Estimates, from a fitted model

For each compound: ML-estimated linear expansion coefficient [10⁻⁶/K]; ML-estimated mean atomic volume [Å³]; ML-estimated highest phonon frequency [cm⁻¹]; ML-estimated Debye temperature [kelvins]; ML-estimated bulk modulus B [GPa]
Sc2GaN3 (scandium gallium nitride) = 8.6 11.35 679 653 184
Mg0.92Cu0.08O (magnesium copper oxide) = 11.4 9.40 573 836 156
Ba0.54Sr0.46MoO4 (barium strontium molybdenum oxide) = 12.2 15.53 899 315 61
TiC0.42N0.58 = 8.7 9.90 660 923 274
Al0.78Sc0.22N (aluminum scandium nitride) = 4.8 10.99 795 801 177
LiAg3WO5 (lithium silver tungsten oxide) = 16.9 13.34 838 212 74
SiNiO3 = 10.0 10.12 1001 663 141
BaWO3(SeO3) = 16.1 15.30 969 257 53
Zn2AsKO5 = 12.8 14.34 956 347 56
Ca2CoSi2F15 = 15.3 12.52 786 408 44.9
NNb6Si2 (P-62m, hexagonal) = 7.7 15.23 544 440 219
Zr2SIn0.7Al0.3 (P63/mmc, hexagonal) = 10.4 19.80 379 316 117
Fe1.93Mg0.07O3 (iron magnesium oxide) = 9.6 10.19 658 577 205
Co0.6Si0.4 (cobalt silicide) = 11.2 11.36 443 538 202
KGdZrO4 = 10.1 15.14 692 425 105
CuNi2(VO4)2 = 8.6 11.11 910 478 109
MnDyO2 (manganese dysprosium oxide) = 10.2 13.27 524 361 125
intermetallic Zr2Mn = 10.5 19.34 234 263 100
Be2Hg6GeMo3O16 = 10.8 14.21 1058 262 78
Sr3V2Ge3O12 = 8.5 13.09 850 457 110
Ca4Cu4As6O17 = 12.1 14.26 841 350 55
GeHf2Se = 9.4 19.17 251 300 137
Ta2AgH12 (tantalum silver hydride) = 20.4 7.95 2270 272 46.2
SrNdSn2S6 (strontium neodymium tin sulfide) = 13.9 23.0 342 272 58